Values estimated by a neural network for materials that may not exist (not calculations):

Ta-Al compound Ta₃Al (Pm-3n), neutral Al monovacancy, Al-rich by ML-DFT-r2SCAN -> formation energy 3.62 eV
K₂Li₂ThS₄ (potassium lithium thorium sulfide) (C2/m), neutral Li monovacancy, Li-rich by ML-r2SCAN+rVV10 -> formation energy 3.68 eV
Pt-Co compound Pt₇Co (I4/mmm), neutral Co monovacancy, Co-rich by ML-DFT-r2SCAN -> formation energy 1.22 eV
copper(I) sulfate (Cu₂SO₄) (Fddd), neutral S monovacancy, S-rich by ML-DFT-r2SCAN -> formation energy 4.47 eV
Nb2Rh5Ga (Pbam), neutral Rh vacancy, Rh-rich by ML-DFT-r2SCAN -> formation energy 2.07 eV
Bi₆Te₂SeO₆ (Immm), neutral Bi monovacancy, Bi-rich by ML-DFT-r2SCAN -> formation energy 1.88 eV
AgBiZrS₂ (silver bismuth zirconium sulfide) (Cmc2₁), neutral S monovacancy, S-rich by ML-DFT-r2SCAN -> formation energy 2.62 eV
Cd₃ZnTe₄ (cadmium zinc telluride) (I-42m), neutral Te monovacancy, Te-rich by ML-r2SCAN+rVV10 -> formation energy 2.79 eV
C₃₂H₁₆I₂N₈Sn (P-1), neutral H monovacancy, H-rich by ML-DFT-r2SCAN -> formation energy 1.82 eV
Y₂Nb₃Ge₄ (yttrium niobium germanide) (P2₁/c), neutral Nb monovacancy, Nb-rich by ML-DFT-r2SCAN -> formation energy 2.51 eV
KZnAsO4 (I-4), neutral As vacancy, As-rich by ML-DFT-r2SCAN -> formation energy 9.34 eV
Li₇Hf₃V₁₇O₃₀ (lithium hafnium vanadium oxide) (C2/m), neutral O monovacancy, O-rich by ML-r2SCAN+U -> formation energy 5.74 eV
NaInTeS (P2₁/m), neutral Te monovacancy, Te-rich by ML-r2SCAN+rVV10 -> formation energy 2.03 eV
LaZrTi₉CuN₁₂ (P2₁/m), neutral N monovacancy, N-rich by ML-DFT-r2SCAN -> formation energy 1.67 eV
Ca-Au-Zn compound CaAu₆Zn (P4/mmm), neutral Au monovacancy, Au-rich by ML-DFT-r2SCAN -> formation energy 0.33 eV
Mn-Ir compound Mn₃Ir (Pm-3n), neutral Mn monovacancy, Mn-rich by ML-DFT-r2SCAN -> formation energy 1.84 eV